orthorhombic Ba15As4Pb6O33 (Fmm2, no. 42) / ML-r²SCAN, quasi-harmonic to first order / r2SCAN-calculated average linear thermal expansivity at T = 300 K: 11.7 ppm/°C
hexagonal Ca5Sn3 (P6_3/mcm, no. 193) / ML-r2SCAN meta-GGA / mean linear CTE at 300 K: 16.1 ppm/°C
rhombohedral Al4B6O15 (R3, no. 146) / ML-r²SCAN, quasi-harmonic to first order / r2SCAN-calculated average linear thermal expansivity at T = 300 K: 3.8 ppm/°C
BaCa10AgB6N13 (P4/mmm) / ML-r²SCAN, quasi-harmonic to first order / r2SCAN-calculated average linear thermal expansivity at T = 300 K: 12.8 ppm/°C
MnRhAs2 (Pmc21) / ML-r2SCAN meta-GGA / mean linear CTE at 300 K: 13.6 ppm/°C
cubic Ir3Cu (Pm-3m, no. 221) / ML-r²SCAN, quasi-harmonic to first order / r2SCAN-calculated average linear thermal expansivity at T = 300 K: 8.5 ppm/°C
IrRuS2O2 (P-1) / ML-r²SCAN+rVV10, quasi-harmonic to first order / r2SCAN-calculated average linear thermal expansivity at T = 300 K: 5.0 ppm/°C
triclinic CaZnGeO4 (P-1, no. 2) / ML-r²SCAN, quasi-harmonic to first order / r2SCAN-calculated average linear thermal expansivity at T = 300 K: 7.3 ppm/°C
PtO2 (Pa-3) / ML-r²SCAN, quasi-harmonic to first order / r2SCAN-calculated average linear thermal expansivity at T = 300 K: 4.5 ppm/°C
HfZrO4 (I41/amd) / ML-r²SCAN, quasi-harmonic to first order / r2SCAN-calculated average linear thermal expansivity at T = 300 K: 6.4 ppm/°C
tetragonal Cu9Ga2Ge (P4/mmm, no. 123) / ML-r²SCAN, quasi-harmonic to first order / r2SCAN-calculated average linear thermal expansivity at T = 300 K: 17.2 ppm/°C
MgSb4Rh9 (P2/c) / ML-r²SCAN, quasi-harmonic to first order / r2SCAN-calculated average linear thermal expansivity at T = 300 K: 10.0 ppm/°C
cubic BeSe (F-43m, no. 216) / ML-r2SCAN meta-GGA / mean linear CTE at 300 K: 7.7 ppm/°C
tetragonal ScVSi (I4/mmm, no. 139) / ML-r²SCAN, quasi-harmonic to first order / r2SCAN-calculated average linear thermal expansivity at T = 300 K: 9.2 ppm/°C
trigonal Sr2N (P-3m1, no. 164) / ML-r²SCAN+rVV10, quasi-harmonic to first order / r2SCAN-calculated average linear thermal expansivity at T = 300 K: 15.2 ppm/°C
monoclinic Pt8Zn2Ge (C2/m, no. 12) / ML-r2SCAN meta-GGA / mean linear CTE at 300 K: 11.0 ppm/°C
AgVO3 (R-3) / ML-r2SCAN meta-GGA / mean linear CTE at 300 K: 12.7 ppm/°C
Fe2GeSn (Fm-3m) / ML-r2SCAN meta-GGA / mean linear CTE at 300 K: 19.7 ppm/°C
tetragonal BaMg7Nb14O43 (P4_2/mnm, no. 136) / ML-r2SCAN meta-GGA / mean linear CTE at 300 K: 6.2 ppm/°C
orthorhombic Y3Ge (Pmmn, no. 59) / ML-r2SCAN meta-GGA / mean linear CTE at 300 K: 11.0 ppm/°C
cubic Rh2Al3Si (Fd-3m, no. 227) / ML-r2SCAN meta-GGA / mean linear CTE at 300 K: 8.9 ppm/°C
hexagonal CaPd2Cu3 (P6/mmm, no. 191) / ML-r²SCAN, quasi-harmonic to first order / r2SCAN-calculated average linear thermal expansivity at T = 300 K: 14.1 ppm/°C
Ca3Lu10TiO20 (C2/m) / ML-r²SCAN, quasi-harmonic to first order / r2SCAN-calculated average linear thermal expansivity at T = 300 K: 7.5 ppm/°C
Y6Zn5Cu8Si8Pd (P4mm) / ML-r²SCAN, quasi-harmonic to first order / r2SCAN-calculated average linear thermal expansivity at T = 300 K: 13.1 ppm/°C
tetragonal ordered Cd0.75Hg0.25S (I4_122, no. 98) / ML-r²SCAN+rVV10 / mean linear CTE at 300 K: 8.4 ppm/°C
tetragonal ordered HfGe0.375Si0.625O4 (P-4, no. 81) / ML-r²SCAN, quasi-harmonic to first order / r2SCAN-calculated average linear thermal expansivity at T = 300 K: 4.4 ppm/°C
monoclinic AgMnAsS3 (Pm, no. 6) / ML-r²SCAN+rVV10, quasi-harmonic to first order / r2SCAN-calculated average linear thermal expansivity at T = 300 K: 11.4 ppm/°C
tetragonal CaGaCu2 (P4/mmm, no. 123) / ML-r²SCAN, quasi-harmonic to first order / r2SCAN-calculated average linear thermal expansivity at T = 300 K: 21.2 ppm/°C
orthorhombic LaCoB4 (Pbam, no. 55) / ML-r²SCAN, quasi-harmonic to first order / r2SCAN-calculated average linear thermal expansivity at T = 300 K: 7.7 ppm/°C
rhombohedral Ti3Fe5Ge2 (R-3m, no. 166) / ML-r²SCAN, quasi-harmonic to first order / r2SCAN-calculated average linear thermal expansivity at T = 300 K: 7.6 ppm/°C
trigonal VNiSb2 (P-3m1, no. 164) / ML-r²SCAN, quasi-harmonic to first order / r2SCAN-calculated average linear thermal expansivity at T = 300 K: 12.2 ppm/°C
cubic RaMg2RuH8 (F-43m, no. 216) / ML-r²SCAN, quasi-harmonic to first order / r2SCAN-calculated average linear thermal expansivity at T = 300 K: 19.1 ppm/°C